Properties predicted by machine learning (not first-principles results):

With ML-r²SCAN, we obtain for the (100) face of Ir3Zn4 [Pnma] a work function φ of 4.5 eV.